## a-Al21C79
ML-DFT (r2SCAN) results
remark: a learned potential made the glass
formation energy E_f: 0.22 eV per atom

## Ac2SeS (space group R-3m), (10-14) surface
ML-r²SCAN+rVV10 results
surface energy per unit area: 0.74 J/m2

## a-Ge35Si30Se35
ML-r²SCAN+rVV10 results
remark: a learned potential made the glass
modulus of elasticity: 48.6 GPa

## Li23Zr12N23 (space group #146)
ML-DFT (r2SCAN) results
bulk modulus K: 144 GPa

## ZrCoF6 (space group #148)
ML-DFT (r2SCAN) results
remark: without LO-TO splitting
highest optical phonon frequency at Γ: 626 cm^-1

## Sc4PS2 (space group #63)
ML-DFT (r2SCAN) results
E_f: -1.71 eV per atom

## crystalline ZrC on amorphous ZrO2 with 2 O/nm² between them
ML-DFT (r2SCAN) results
remark: a learned potential made the glass; this method failed a lab check
EWF: 3.52 eV

## C5H10Cl2O7P2 (space group #2)
ML-r²SCAN+rVV10 results
hole effective mass: 14.4 m₀

## amorphous Y39P9Te37Se15
ML-r²SCAN+rVV10 results
remark: a learned potential made the glass
modulus of elasticity: 43.8 GPa

## Pt2ZrTi (space group #9), (010) face
ML-DFT (r2SCAN) results
surface energy per unit area: 1.91 J/m2

## BaFe2Co (space group #63), (010) face
ML-DFT (r2SCAN) results
E_vac − E_F: 2.03 eV

## NiAl (110) on top of Ti-terminated PbTiO3 (100) (tetragonal perovskite structure)
ML-r²SCAN+rVV10 results
remark: this method failed a lab check
work of separation: 1.27 J/m2